Machine-learning estimates, not calculations

At the ML-predicted HSE06 level, the first-neighbour pair formed by the Na_i defect and a vacancy on the Si sublattice in α-quartz SiO2 shows a fixed-charge binding energy for v_Si(-3) + Na_i(+1) → v_Si–Na_i(-2) of 4.91 eV. According to estimated HSE06, W occupying one Mo site as a nearest neighbour of Ti at a site normally held by Mo in molybdenite (MoS2) [P63/mmc] has a binding energy in the neutral charge state of -0.13 eV.